Estimated by a model fitted to DFT

Arsenic migration by the vacancy mechanism in ZnTe in F-43m (zinc-blende, on Te's site, paired with a vacancy of Te, charge -1) was studied in ML-predicted r2SCAN, where its migration barrier equals 1.96 eV.
Si on Al's site next to Zn on Al's site in wurtzite AlN in P63mc was studied in ML-estimated HSE06, where its binding energy of the pair in charge state 0 equals 0.64 eV.
Within ML-estimated HSE06, a nearest-neighbor pair of a Zr_Al substitution and a Be_Al substitution in α-Al2O3 (remark: shallow levels aren't counted) is found to have a transition level above valence band (-1/-2) of 7.78 eV.
A single In atom replacing Hf paired with a single As atom replacing O at nearest-neighbour distance in HfZrO4 in Pc (an ordered alloy) was studied in estimated HSE06, where its equilibrium binding energy at the conduction band's bottom equals 0.14 eV.
Within ML-predicted r2SCAN, manganese migration by the interstitial mechanism in Si2N2O in Cmc21 (orthorhombic, charge +2) is found to have a long-range migration barrier of 0.39 eV.
Within surrogate HSE06, S on Si's site next to interstitial Be in 3C-SiC is found to have a reaction energy gain for S_Si(+2) + Be_i(+2) → S_Si–Be_i(+4) of -1.98 eV.
Be on Zr's site next to Sn on Zr's site in monoclinic ZrO2 was studied in ML-estimated HSE06, where its complex binding energy for total charge +1 equals 0.42 eV.
Within ML-estimated HSE06, substitutional molybdenum on the indium sublattice paired with an extra, interstitial manganese atom in bixbyite In2O3 in Ia-3 (remark: shallow levels aren't counted) is found to have a CBM-referenced depth of ε(+3/+2) of 0.92 eV.
Substitutional phosphorus on the oxygen sublattice beside a potassium atom occupying a zinc site in wurtzite ZnO was studied in ML-estimated HSE06, where its binding energy (positive if they attract) (between neutral defects) equals 2.03 eV.
Sb migration by the interstitial mechanism in GeO2 in P42/mnm (rutile, charge +5) was studied in ML-estimated r2SCAN, where its migration barrier equals 2.1 eV.
C_N–V_N pair, q = 0 in β-Si3N4 was studied in surrogate HSE06, where its rate-limiting migration barrier equals 5.06 eV.
The As_Si-Mn_i pair in diamond cubic Si in Fd-3m was studied in ML-predicted HSE06 (remark: shallow levels aren't counted), where its E_C − ε(+1/0) equals 0.28 eV.
A complex of vanadium at an interstitial site and a Si dopant on an In site in ZB InP was studied in ML-DFT-HSE06, where its association energy for (Si(In)–vanadium(i)) (q = +2) from Si(In) (q = +1) + vanadium(i) (q = +1) (isolated defects minus complex) equals -0.09 eV.
Within estimated HSE06, tellurium on the germanium site beside indium in place of one germanium atom in germanium is found to have a binding energy (positive if they attract) (Fermi level at the conduction band's bottom) of 0.89 eV.
The 1NN complex of Ca at a site normally held by Hf with Be at an interstitial site in baddeleyite-type HfO2 was studied in estimated HSE06, where its binding energy (positive if they attract) (Ca_Hf(0) + Be_i(+2) → Ca_Hf–Be_i(+2)) equals 0.34 eV.
Within surrogate HSE06, the nearest-neighbour pair of La substituting for Y and Sn substituting for Y in bixbyite Y2O3 (remark: shallow levels aren't counted) is found to have a CBM-referenced depth of ε(-1/-2) of 0.28 eV.
Within surrogate HSE06, a single K interstitial in the first coordination shell of substitutional P on the C site in diamond (remark: shallow levels aren't counted) is found to have a 0/-1 level below the conduction band minimum of 0.32 eV.
The V_Ga-Cr_i complex in hexagonal GaN was studied in estimated HSE06 (remark: shallow levels aren't counted), where its +1/0 charge-state transition energy above the VBM equals 1.36 eV.
Within ML-HSE06, a complex of iodine on the nitrogen site and interstitial nickel in h-BN in P63/mmc is found to have a binding energy for I_N(+1) + Ni_i(0) → I_N–Ni_i(+1) of 2.1 eV.
Within surrogate HSE06, Al on Si's site next to interstitial O in α-quartz SiO2 (remark: shallow levels aren't counted) is found to have a position of the 0/-1 level above the VBM of 2.78 eV.
Within ML-estimated HSE06, a V_Mo vacancy next to a N interstitial in 2H-MoS2 is found to have a binding energy of the complex formed via v_Mo(-2) + N_i(0) → v_Mo–N_i(-2) of 1.99 eV.
Within ML-predicted r2SCAN, Mn(i)^+2 in ZnSe in F-43m (zinc-blende) is found to have a migration energy of 0.61 eV.
Within ML-estimated HSE06, interstitial N [-1] in zircon, ZrSiO4 is found to have a migration barrier of 1.49 eV.
Mn substituting for Ga with the O vacancy as its nearest neighbour in beta-Ga2O3 in C2/m was studied in surrogate HSE06, where its binding energy (positive if they attract) (Mn_Ga(-1) + v_O(+2) → Mn_Ga–v_O(+1)) equals 1.19 eV.